Calculated results with some random noise added

We ran approximate HSE06 on one Y atom in place of a host Zr atom and H at an interstitial site on neighbouring sites in Hf0.5Zr0.5O2 in hafnia's polar orthorhombic form, with Hf and Zr in alternate (001) planes and found that its energy released by the reaction Y_Zr(-1) + H_i(+1) → Y_Zr–H_i(0) is 0.17 eV. We ran approximate HSE06 on a nearest-neighbor pair of Ti on the Hf site and a C_O substitution in monoclinic HfO2 (P21/c) and found that its charge-conserving binding energy for C_O(+4) + Ti_Hf(0) → C_O–Ti_Hf(+4) is 0.89 eV. When Sb at a site normally held by Si immediately neighbouring an interstitial N atom in silicon is calculated with approximate HSE06, the energy lowering upon pairing, Sb_Si(+1) + N_i(+1) → Sb_Si–N_i(+2) is -0.14 eV. We ran approximate HSE06 on C on O's site next to interstitial H in α-quartz SiO2 and found that its binding energy (positive if they attract) (C_O(0) + H_i(-1) → C_O–H_i(-1)) is 4.44 eV.